Estimated by a model fitted to DFT

* ZrO₂ (P4₂/nmc), Ag hopping between interstitial positions, tetragonal, charge state +1: ML-estimated r²SCAN migration barrier 1.67 eV